Estimates, from a fitted model

For each compound: ML-estimated average volume per atom [Å^3]; ML-estimated energy of formation [eV/atom]
BeMoH2O5 = 11.22, -1.88
Li2NaTmH6 = 9.71, -0.47
Sr6LaScAl6O18 = 13.90, -3.47
H6 N4 O3 Pb1 Si6 = 12.85, -1.06
As1 Co1 N5 Sm1 Zr3 = 13.18, -1.43
Eu10 Sb13 Zn6 = 29.5, -0.88
B5 Ba2 Br1 O9 = 13.35, -2.88
Sr2BiO3 = 17.81, -2.40
Cl6 Fe1 Re1 = 23.9, -0.90
Mo0.99W0.01O2 [P2_12_12_1] = 10.97, -2.05
Cu10 In5 Si16 = 16.51, -0.03
Br5 Er1 Li2 O15 = 14.62, -0.65
C2 Ce1 Ir1 = 14.41, -0.46
Mn0.6CuNi4Pd7.4 [R-3m] = 13.53, -0.10
TbSe2 = 22.8, -1.75
EuCu1.15Mg0.6P2 = 18.99, -0.88
F14 Pb1 W6 = 14.49, -2.16
O6 Rh1 W1 Y1 [P-31c] = 12.08, -2.40
BaPbTbNbCe0.018O6.036 = 14.92, -2.93
Cs0.85Rb0.15CdAsSe3 = 31.7, -0.70
Hg2Ni = 18.47, -0.03
K2ZrWO6 = 13.53, -2.78
Ag2 B10 O17 Rb2 = 12.63, -2.39
Al1 Ba1 F6 Rb1 = 15.44, -3.88
Ba2Li3C6N6O6F [P63/m] = 11.53, -1.40
Bi1 Br1 F8 = 16.02, -1.46
TiC5Sb2H14O2F4 = 11.23, -0.72
F6 Na1 Pd1 = 13.00, -1.68
Li14NiC4Cl2O6N2 = 11.66, -1.48
Ba4 Ce1 Mn3 S12 = 24.1, -1.68
RbMnPdF5 = 15.72, -2.45
F12 Mg1 O4 S2 Sb2 = 15.21, -2.20